Calculated results with some random noise added

{"formula": "ZrSiO4", "sg": "I41/amd", "case": "N on O's site next to Y on Zr's site", "xc": "approximate HSE", "remark": "N_O–Y_Zr(+4) may not be converged; the host may rearrange around N_O–Y_Zr(+1); the host may rearrange around N_O–Y_Zr(+4)", "(+4/+1) defect level above the top of the valence band [eV]": 1.79}
{"formula": "α-quartz germanium dioxide", "case": "In_i diffusion, 3+ charge state", "xc": "approximate r²SCAN", "E_m along [0 0 1] [eV]": 0.77}
{"formula": "HZO", "sg": "Pc", "case": "C–N defect pair (C_O–N_O), an ordered alloy", "xc": "approximate HSE", "remark": "a level of C_O–N_O may be missing", "(+3/+1) defect level above the top of the valence band [eV]": 2.87}
{"formula": "CaF2", "sg": "Fm-3m", "case": "Ni migration by the interstitial mechanism, fluorite-type, charge 0", "xc": "approximate r²SCAN", "barrier to long-range migration in three dimensions [eV]": 0.61}
{"formula": "wurtzite gallium nitride", "case": "S–F defect pair (S_N–F_i)", "xc": "approximate HSE", "remark": "the host may rearrange around S_N–F_i(+2); F_i can rearrange into a lower defect", "association energy (energy released on pairing) for (S_N–F_i)^•• from S_N^• + F_i^• [eV]": 0.22}
{"formula": "m-hafnium oxide", "case": "F–Sn defect pair (F_O–Sn_Hf)", "xc": "approximate HSE", "(+1/−1) defect level below the bottom of the conduction band [eV]": 1.93}
{"formula": "monoclinic zirconia", "case": "Ge–Ge defect pair (Ge_Zr–Ge_Zr)", "xc": "approximate HSE", "association energy (energy released on pairing) for (Ge_Zr–Ge_Zr)^× from Ge_Zr^× + Ge_Zr^× [eV]": 0.06}
{"formula": "zincblende indium phosphide", "case": "C–Mg defect pair (C_P–Mg_In)", "xc": "approximate HSE", "remark": "the host may rearrange around C_P–Mg_In(+2)", "(+2/−1) defect level above the top of the valence band [eV]": 0.62}
{"formula": "diamond cubic silicon", "sg": "Fd-3m", "case": "Au–Sb defect pair (Au_Si–Sb_Si)", "xc": "approximate HSE", "association energy (energy released on pairing) for (Au_Si–Sb_Si)^× from Au_Si′ + Sb_Si^• [eV]": 0.79}
{"formula": "IGZO", "sg": "P2/m", "case": "F–H defect pair (F_i–H_i), an ordered alloy", "xc": "approximate HSE", "(+1/0) defect level above the top of the valence band [eV]": 0.74}
{"formula": "zincblende gallium arsenide", "sg": "F-43m", "case": "Sn–vacancy defect pair (Sn_Ga–V_As)", "xc": "approximate HSE", "remark": "Sn_Ga–v_As(-1) can rearrange into a lower defect; Sn_Ga–v_As can rearrange into a lower defect", "(0/−1) defect level above the top of the valence band [eV]": 0.58}
{"formula": "quartz (silica)", "sg": "P3_221", "case": "Hf–O defect pair (Hf_Si–O_i)", "xc": "approximate HSE", "association energy (energy released on pairing) for Fermi level in the middle of the gap [eV]": 0.81}
{"formula": "zincblende zinc telluride", "case": "vacancy on the Zn sublattice", "xc": "approximate HSE", "(−1/−2) defect level above the top of the valence band [eV]": 0.12}
{"formula": "hexagonal lanthanum oxide", "case": "interstitial vanadium diffusion, 2+ charge state, unpaired electrons: 3", "xc": "approximate r²SCAN", "remark": "The lowest form's or the saddle's largest moves, in the smaller cell and then in HSE06, add up to over 0.8 Å, so HSE06's value is less sure", "energy barrier for migration within the (0 0 1) plane [eV]": 1.64}
{"formula": "B1 magnesium oxide", "case": "N–vacancy defect pair (N_O–V_Mg)", "xc": "approximate HSE", "remark": "N_O–v_Mg(+5) may not be converged; N_O–v_Mg(+3) can rearrange into a lower defect; N_O–v_Mg can rearrange into a lower defect", "(+5/+3) defect level above the top of the valence band [eV]": 0.07}
{"formula": "monoclinic gallium oxide", "case": "Li–S defect pair (Li_Ga–S_O)", "xc": "approximate HSE", "association energy (energy released on pairing) for neutral pair from neutral constituents [eV]": 2.53}
{"formula": "rhombohedral lanthanum aluminate", "case": "vacancy–H defect pair (V_O–H_i)", "xc": "approximate HSE", "remark": "the atom fills the vacancy", "association energy (energy released on pairing) for (V_O–H_i)^• from V_O^× + H_i^• [eV]": 3.32}
{"formula": "rhombohedral yttrium oxyfluoride", "case": "Sb_i diffusion, 1- charge state", "xc": "approximate r²SCAN", "remark": "In r2SCAN the search met a form with two or more host atoms on other elements' sites, 1.8 eV under the path's top", "energy barrier for migration within the (0 0 1) plane [eV]": 1.13}
{"formula": "wurtzite zinc oxide", "sg": "P6_3mc", "case": "Ga–S defect pair (Ga_Zn–S_O)", "xc": "approximate HSE", "association energy (energy released on pairing) for (Ga_Zn–S_O)^• from Ga_Zn^• + S_O^× [eV]": -0.31}
{"formula": "4H-SiC", "sg": "P63mc", "case": "As on Si's site next to Ga on Si's site", "xc": "approximate HSE", "association energy (energy released on pairing) for Fermi level at the valence band maximum [eV]": 0.12}
{"formula": "anatase titanium dioxide", "case": "W_i diffusion, 6+ charge state", "xc": "approximate HSE", "remark": "In r2SCAN a form with the displaced host atom further from the guest, or the host further rearranged, lies up to 0.5 eV below the lowest compact form", "barrier to long-range migration in three dimensions [eV]": 2.7}
{"formula": "2H-molybdenum disulfide", "sg": "P6_3/mmc", "case": "F–O defect pair (F_S–O_S)", "xc": "approximate HSE", "(+1/0) defect level above the top of the valence band [eV]": 0.58}
{"formula": "w-aluminum nitride", "case": "Be–Ca defect pair (Be_Al–Ca_Al)", "xc": "approximate HSE", "(−1/−2) defect level above the top of the valence band [eV]": 2.26}
{"formula": "GaSb", "sg": "F-43m", "case": "Zr migration by the interstitial mechanism, zinc-blende, charge +1, unpaired electrons: 3", "xc": "approximate HSE", "remark": "If the spin changes on the way, to 1 unpaired electrons, the barrier in r2SCAN could be as low as 1.47 eV", "barrier to long-range migration in three dimensions [eV]": 2.08}